Surrogate-model predictions

polar orthorhombic HfO2, interstitial oxygen beside substitutional aluminum on the hafnium sublattice / surrogate HSE06 / pair binding energy at total charge +1: 1.55 eV
θ-Al2O3, nearest-neighbor pair of a Si atom occupying an Al site and Nb at an Al site / surrogate HSE06 / pair binding energy (Nb_Al(0) + Si_Al(+1) → Nb_Al–Si_Al(+1)): 0.18 eV
wurtzite GaN, Cd on the Ga sublattice in the first coordination shell of the K interstitial / ML-predicted HSE06 / fixed-charge binding energy (q = 0): 0.64 eV
HfZrO4 (space group Pc), single Sc atom replacing Hf immediately neighbouring the Y-on-Zr substitution, an ordered alloy / surrogate HSE06 / binding energy with the Fermi level at mid-gap: -0.14 eV
4H-SiC, Bi on Si's site next to interstitial Ni / ML-estimated HSE06 / pair binding energy (Bi_Si(0) + Ni_i(0) → Bi_Si–Ni_i(0)): 0.57 eV
α-quartz SiO2, single H interstitial directly beside Lu occupying one Si site / ML-predicted HSE06 / binding energy of the complex formed via Lu_Si(-1) + H_i(-1) → Lu_Si–H_i(-2): -0.48 eV
zinc-blende GaAs (space group F-43m), first-neighbour pair formed by Ge at a site normally held by Ga and Sc on the Ga sublattice / estimated HSE06 / binding energy (Fermi level at the conduction band's bottom): 0.01 eV
monoclinic ZrO2 (space group P21/c), one Al atom in place of a host Zr atom immediately neighbouring Ta occupying one Zr site / ML-estimated HSE06 / binding energy for Al_Zr(+1) + Ta_Zr(+1) → Al_Zr–Ta_Zr(+2): 0 eV